Estimates for ideal, clean interfaces

Fe3C(010)/Ti2InN(0001) by ML-r²SCAN+rVV10 → work of interfacial separation 4.66 J m⁻²
CoSi2(110)/Mg2Si(110) by ML-r²SCAN+rVV10 (remark: this method failed a lab check: work of separation) → work of interfacial separation 2.2 J m⁻²